Rough figures, taken from calculations and perturbed at random.

For the binding energy for Lu_Hf^{1-} + Ti_Hf^{0} ⇌ (Lu_Hf-Ti_Hf)^{1-} (isolated defects minus complex) for Lu on Hf's site next to Ti on Hf's site in monoclinic HfO2 (P21/c), the approximate HSE06 value is about 0.50 eV.
Based on approximate r2SCAN, the metastable (2-/1-) charge transition level above the VBM for the complex formed by an Al substitutional on Ga and an O interstitial in monoclinic Ga2O3 is estimated at about 2.58 eV.
What does approximate r2SCAN give for the [0 0 1] migration barrier of Zn_i migration in rutile TiO2 (P42/mnm, q = +2)? about 0.0 eV.
The short answer is that the approximate HSE06 + spin-orbit coupling hole barrier from Al0.625Ga0.375As0.5625P0.4375 into Al0.5Ga0.5As for Al0.625Ga0.375As0.5625P0.4375/Al0.5Ga0.5As on GaAs0.8125P0.1875(001) is -0.12 eV.
If you need the Schottky barrier to the valence band for NiSi (001) (Pnma)/ZrO2 (100) (Pca21) (remark: this method failed a lab check: a barrier's change between two metals on one substrate), approximate r²SCAN+rVV10 with HSE06 band edges gives about 4.3 eV.
Within the approximate r2SCAN approximation, the ΔE_m for 3D migration for vacancy-mediated La diffusion on the Ga sublattice in zincblende GaP (F-43m, q = -3) (remark: The r2SCAN search in 216 sites also met a path whose top is at only about 2.2 eV) takes the value 2.6 eV.
With the approximate r2SCAN functional, the solute-vacancy binding energy (positive = attractive) for vacancy-mediated Nb diffusion on the Cu sublattice in fcc Cu (Fm-3m) works out to about 0.09 eV.
[approximate HSE06] The impurity transfer energy from bulk GaN to bulk In0.25Ga0.75N for Cl as an interstitial at the interface of In0.25Ga0.75N on GaN(0001) (2.85×10¹⁴ per cm²) is -0.8 eV.
Going by approximate r²SCAN (VASP, relaxed), the segregation energy relative to the bulk for arsenic incorporated interstitially in an amorphous Ti0.50(Si,Ge)0.50 film contacting Si0.5Ge0.5 (site 2 of sample 21, with 2 titanium, 4 germanium and 2 silicon neighbors) should be -1.33 eV.
Based on approximate r2SCAN, the E_m (3D, upper bound) for vacancy-mediated F diffusion on the O sublattice in monoclinic HfO2 (P21/c, q = +3) (remark: The guest and the vacancy have formal charges of one sign, so they may repel, and be kept together only by the definition) is estimated at about 2.3 eV.
For the [0 1 0] migration barrier of Ta_i migration in ordered crystalline InGaZnO4 (P2/m, q = +5) (remark: The r2SCAN search in the smaller supercell gave a path whose top lies 0.4 eV above this path's highest saddle in that same cell; In r2SCAN a form with the displaced host atom further from the guest, or the host further rearranged, lies up to 1.2 eV below the lowest compact form), approximate r2SCAN yields 1.50 eV.
With the approximate r²SCAN (VASP, relaxed, spin orbit: False) functional, the ΔSBH for electrons for Si-site In at the junction of amorphous Ni0.50(Si,Ge)0.50 with Si0.5Ge0.5 (sample no. 3, layer 4, site no. 2, local environment: 2 Ge, 2 Si) works out to about 0.2 eV.
System: O migration by the vacancy mechanism in SiC (P63mc, 4H, on C's site, paired with a vacancy of C, charge +2); functional: approximate r2SCAN; E_m (3D, upper bound): about 4.73 eV.
Modelling Ag_i migration in ordered zincblende In0.5Ga0.5As (P-4m2, q = +1) with approximate HSE06, one finds that the ΔE_m for 3D migration is about 0.4 eV.
For the complex formed by an In substitutional on Ga and a S substitutional on O in β-Ga2O3 (C2/m), the E(d = 3.65 Å) − E(nearest pair) for q = 0 (lowest found) at the approximate r2SCAN level of theory is -0.39 eV.
